Surrogate-model predictions

4H-SiC in P63mc, C on Si's site next to interstitial Cu by ML-predicted HSE06 hybrid DFT → binding energy (positive if they attract) (C_Si(0) + Cu_i(0) → C_Si–Cu_i(0)) 1.55 eV
cubic C in Fd-3m, Be-In pair (Be_C–In_C) by ML-HSE06 hybrid DFT → binding energy (positive if they attract) (between neutral defects) 6.07 eV
m-HfO2, P-N pair (P_Hf–N_i) by ML-predicted HSE06 hybrid DFT → binding energy (positive if they attract) (Fermi level at the conduction band's bottom) -0.49 eV
wurtzite ZnO, Be-K pair (Be_i–K_i) by ML-predicted HSE06 hybrid DFT → binding energy (positive if they attract) (Be_i(+2) + K_i(+1) → Be_i–K_i(+3)) -0.82 eV
cubic CaF2 in Fm-3m, Te-H pair (Te_F–H_i) by ML-predicted HSE06 hybrid DFT → binding energy (positive if they attract) (between neutral defects) 4.29 eV
2H-WSe2 in P63/mmc, interstitial Cu next to interstitial K by ML-HSE06 hybrid DFT → binding energy (positive if they attract) (between neutral defects) 0.11 eV
sinoite (Si2N2O), Nb-O pair (Nb_Si–O_N) by ML-estimated HSE06 hybrid DFT → binding energy (positive if they attract) (Nb_Si(-1) + O_N(+1) → Nb_Si–O_N(0)) 2.26 eV
2H-AlN, Li-Sn pair (Li_Al–Sn_Al) by ML-predicted HSE06 hybrid DFT → binding energy (positive if they attract) (Li_Al(-2) + Sn_Al(+1) → Li_Al–Sn_Al(-1)) 1.21 eV
alpha-Al2O3 in R-3c, Mg on Al's site next to Ta on Al's site by surrogate HSE06 hybrid DFT → binding energy (positive if they attract) (between neutral defects) 5.81 eV
diamond cubic Si in Fd-3m, Li-Si pair (Li_i–Si_i) by ML-estimated HSE06 hybrid DFT → binding energy (positive if they attract) (Li_i(+1) + Si_i(-1) → Li_i–Si_i(0)) 1.16 eV
zincblende GaAs in F-43m, Cd-Ga pair (Cd_Ga–Ga_As) by ML-estimated HSE06 hybrid DFT → binding energy (positive if they attract) (Fermi level at the valence band's top) 0.89 eV
h-BN, Ti-vacancy pair (Ti_B–V_B) by ML-predicted HSE06 hybrid DFT → binding energy (positive if they attract) (Ti_B(+1) + v_B(-1) → Ti_B–v_B(0)) 3.07 eV
wurtzite GaN, Cl-Ge pair (Cl_N–Ge_Ga) by ML-estimated HSE06 hybrid DFT → binding energy (positive if they attract) (Cl_N(0) + Ge_Ga(+1) → Cl_N–Ge_Ga(+1)) 0.55 eV
monoclinic ZrO2, C-S pair (C_O–S_O) by ML-predicted HSE06 hybrid DFT → binding energy (positive if they attract) (C_O(+6) + S_O(+2) → C_O–S_O(+8)) -0.7 eV
beta-Ga2O3 in C2/m, C on Ga's site next to interstitial F by surrogate HSE06 hybrid DFT → binding energy (positive if they attract) (C_Ga(+1) + F_i(+1) → C_Ga–F_i(+2)) 1.01 eV
zincblende ZnS, Be-vacancy pair (Be_Zn–V_Zn) by ML-estimated HSE06 hybrid DFT → binding energy (positive if they attract) (Be_Zn(0) + v_Zn(+1) → Be_Zn–v_Zn(+1)) 0.37 eV